Calculated results with some random noise added

crystal	system	method	remark	result
GeO2	+2 state of diffusing Zn interstitials, rutile	approximate r2SCAN	-	kinetic barrier to long-range diffusion (along [0 0 1]) 0.01 eV
monoclinic HfO2	nearest-neighbour configuration of a single Sr atom replacing Hf and Sc on the Hf sublattice	approximate HSE06	the host may rearrange around Sc_Hf–Sr_Hf(-1)	position of the -1/-3 level above the VBM 1.82 eV
bixbyite In2O3	Ge on In's site next to Ti on In's site	approximate HSE06	-	binding energy of the neutral pair -0.47 eV
zinc-blende GaAs	C-on-As substitution and substitutional Cu on the Ga site on neighbouring sites	approximate HSE06	-	distance of the -2/-3 level below the conduction band 0.65 eV